Machine-learning estimates, not calculations

Calculations on a complex of a P atom occupying a Si lattice site and a vacancy on the C sublattice in 4H-SiC with ML-predicted HSE06 yield a binding energy (positive if they attract) (P_Si(+1) + v_C(-1) → P_Si–v_C(0)) of 1.98 eV.

Calculations on a complex of H at an interstitial site and vanadium at an interstitial site in Si with ML-predicted HSE06 yield a binding energy (positive if they attract) (between neutral defects) of 2.19 eV.

Calculations on a complex of a Be atom occupying a Hf lattice site and an Y atom occupying a Hf lattice site in baddeleyite-type HfO2 with estimated HSE06 yield a binding energy (positive if they attract) (Be_Hf(-2) + Y_Hf(-1) → Be_Hf–Y_Hf(-3)) of -0.08 eV.

With ML-estimated HSE06, we obtain for K on Ga's site next to Y on Ga's site in wurtzite GaN (P63mc) a binding energy (positive if they attract) (K_Ga(0) + Y_Ga(0) → K_Ga–Y_Ga(0)) of 0.23 eV.

With surrogate HSE06, we obtain for a complex of a Cd atom occupying a Si lattice site and a vacancy on the O sublattice in low quartz (SiO2) a binding energy (positive if they attract) (Cd_Si(-1) + v_O(+2) → Cd_Si–v_O(+1)) of 4.41 eV.